Surrogate-model predictions

Pmmn Cu3Al(100) on Fm-3m VH2(111) by surrogate r²SCAN+rVV10 -> work of separation 2.21 J/m²
PrPt<sub>2</sub>(100)/Ti<sub>3</sub>AlC(110) interface by surrogate r²SCAN+rVV10 -> work of separation 4.03 J/m²
P-3m1 Ta2C(10-10) on P63/mmc BaAgSb(10-12) by surrogate r²SCAN+rVV10 (remark: this method failed a lab check: work of separation) -> work of separation 2.2 J/m²
Fm-3m Xe(100) on F-43m GaAs(100) by surrogate r²SCAN+rVV10 -> work of separation 0.19 J/m²
ScPd<sub>3</sub>(111)/Sr<sub>3</sub>V<sub>2</sub>O<sub>8</sub>(0001) interface by surrogate r²SCAN+rVV10 (remark: this method failed a lab check: work of separation) -> work of separation 1.27 J/m²
Ca<sub>3</sub>Ti<sub>2</sub>O<sub>7</sub>(100)/Ga<sub>2</sub>AsP(112) [zincblende (110)] interface by surrogate r²SCAN+rVV10 -> work of separation 0.52 J/m²
TbMg(100)/hexagonal Co(0001) interface by surrogate r²SCAN+rVV10 -> work of separation 3.3 J/m²
MnAs(10-10)/Au(111) interface by surrogate r²SCAN+rVV10 -> work of separation 1.55 J/m²
V<sub>3</sub>Si(100)/TiAl<sub>3</sub>(001) interface by surrogate r²SCAN+rVV10 -> work of separation 3.81 J/m²
Pmmn Cu3Sn(100) on P63/mmc Ta2GaC(0001) by surrogate r²SCAN+rVV10 -> work of separation 3.75 J/m²
Cu(100)/SiS<sub>2</sub>(110) interface by surrogate r²SCAN+rVV10 (remark: this method failed a lab check: work of separation) -> work of separation 0.46 J/m²
cubic TaN(100)/Cu<sub>2</sub>CdSnTe<sub>4</sub>(001) interface by surrogate r²SCAN+rVV10 (remark: this method failed a lab check: work of separation) -> work of separation 1.15 J/m²
hexagonal La(0001)/CuBSe<sub>2</sub>(110) interface by surrogate r²SCAN+rVV10 (remark: this method failed a lab check: work of separation) -> work of separation 1.71 J/m²
CuAu(101)/Ti-terminated Ti<sub>5</sub>Si<sub>3</sub>(0001) by surrogate r²SCAN+rVV10 (remark: this method has passed no lab check, and failed one on pairs that react) -> work of separation 3.41 J/m²
W<sub>2</sub>B(101)/trigonal SiO<sub>2</sub>(10-10) interface by surrogate r²SCAN+rVV10 (remark: this method failed a lab check: work of separation) -> work of separation 2.99 J/m²
Mo<sub>2</sub>B(101)/CdF<sub>2</sub>(110) interface by surrogate r²SCAN+rVV10 (remark: this method failed a lab check: work of separation) -> work of separation 2.17 J/m²
Lu(0001)/AlB<sub>2</sub>(10-12) interface by surrogate r²SCAN+rVV10 -> work of separation 3.98 J/m²
Pd(111)/In<sub>4</sub>Se<sub>3</sub>(010) interface by surrogate r²SCAN+rVV10 (remark: this method failed a lab check: work of separation) -> work of separation 1.61 J/m²
Ru(0001)/CaTiO<sub>3</sub>(001) by surrogate r²SCAN+rVV10 (remark: this method failed a lab check: a work of adhesion's change between two substrates) -> work of separation 1.31 J/m²
Fdd2 Ag2O3(010) on Fd-3m Ge(100) by surrogate r²SCAN+rVV10 -> work of separation 5.26 J/m²
MgCu<sub>2</sub>(111)/MnF<sub>2</sub>(100) interface by surrogate r²SCAN+rVV10 (remark: this method failed a lab check: work of separation) -> work of separation 1.33 J/m²
Sn(100)/ZrMo<sub>2</sub>(110) interface by surrogate r²SCAN+rVV10 -> work of separation 3.3 J/m²
ZrGe<sub>2</sub>(001)/TaB(111) interface by surrogate r²SCAN+rVV10 -> work of separation 3.32 J/m²
Mo(110)/GaAs(111)A interface by surrogate r²SCAN+rVV10 (remark: this method failed a lab check: work of separation) -> work of separation 2.59 J/m²
FeBO<sub>3</sub>(10-11)/Li<sub>3</sub>Sb(110) interface by surrogate r²SCAN+rVV10 -> work of separation 1.82 J/m²
Ca(111)/MoSi<sub>2</sub>(001) by surrogate r²SCAN+rVV10 (remark: this method has passed no lab check, and failed one on pairs that react) -> work of separation 2.69 J/m²
P63/mmc Ru(10-10) on Cmcm CrB(010) by surrogate r²SCAN+rVV10 -> work of separation 5.54 J/m²
Tc(0001)/ThS<sub>2</sub>(100) interface by surrogate r²SCAN+rVV10 (remark: this method failed a lab check: work of separation) -> work of separation 1.99 J/m²
Pm-3m ThRh3(100) on F-43m InP(100) by surrogate r²SCAN+rVV10 (remark: this method failed a lab check: work of separation) -> work of separation 4.92 J/m²
Co<sub>2</sub>MnSn(100)/HoTl(100) interface by surrogate r²SCAN+rVV10 -> work of separation 3.77 J/m²
Pd(100)/TiSb<sub>2</sub>(112) interface by surrogate r²SCAN+rVV10 -> work of separation 3.38 J/m²
K2PtCl4(001)/BaZrO3(100) interface by surrogate r²SCAN+rVV10 -> work of separation 0.63 J/m²